ML-HSE06 predicts that NaCuOTe (space group #129) has a predicted E$_{g}$ of 0.00 eV.

ML-r²SCAN with hybrid band edges predicts that amorphous Tm0.7Sr0.3O1.35 on InGaAs2 (remark: a learned potential made the glass; this method failed a lab check; 4f levels left out) has a conduction band discontinuity (Tm$_{0.7}$Sr$_{0.3}$O$_{1.35}$ relative to InGaAs$_{2}$) of 2.48 eV.

ML-r²SCAN+rVV10 with HSE06 band edges predicts that the rhombohedral GeTe(11$\bar{2}$0)/Sr$_{3}$BiN(110) heterointerface has a VBM of GeTe relative to Sr$_{3}$BiN of -0.43 eV.

ML-r²SCAN+rVV10 with HSE06 band edges gives substitutional nitrogen on the mercury site in MgHgTe$_{2}$ (space group #122) (remark: further charges may be stable) a (0/−) acceptor level above the valence band of 0.77 eV.

ML-r²SCAN predicts that SiO$_{2}$/HfO$_{2}$ (amorphous, oxide dipole layer with Al/Mo = 50/50) (remark: a learned potential made the glass; this method failed a lab check; the HfO2 is largely crystalline) has a ΔV$_{th}$ of 0.028 V.

ML-r²SCAN+rVV10 gives P-3m1 La2O3(0001) on Fm-3m Cu(111) (remark: this method failed a lab check) a work of separation per unit area of 1.21 J m-2.

ML-r²SCAN gives GeSi$_{38}$BC$_{39}$Sb (space group #1) a r2SCAN-calculated ε$_{inf}$ of 7.11.

ML-r²SCAN gives WNi$_{3}$Ge$_{4}$ (space group #146) an incompressibility of 163 GPa.

ML-r²SCAN+rVV10 with HSE06 band edges predicts that substitutional chlorine on the selenium site in MoSe$_{3}$ (space group #1) (in the growth regime where the defect forms most readily) (remark: further charges may be stable) has a formation energy with the Fermi level at midgap of 1.05 eV.

ML-r²SCAN+rVV10 predicts that BaSrAsF (space group #160) has an average electron effective mass of 0.45 m_0.

ML-RPBE predicts that the MnPdSb (100) surface (space group #216) has an O adsorption energy (RPBE) of 0.37 eV.

ML-r²SCAN gives Na2MgF4 (space group Cmmm) a static dielectric constant κ of 4.85.